ML-r²SCAN gives Sc15Ga2Pb (space group P-1) an interband ε2 at 5 eV of 5.76.
ML-r²SCAN gives Mg₃Pt₂Ca₂ (space group Cmce, #64) an interband ε2 at 5 eV of 3.61.
ML-r²SCAN gives Ni₃MgY₂Sb₄ (space group P-4m2, #115) an interband ε2 at 5 eV of 9.3.
ML-r²SCAN predicts that CuY₆Ge₂TeAsS₃ (space group Pmc2₁, #26) has an interband ε2 at 5 eV of 7.75.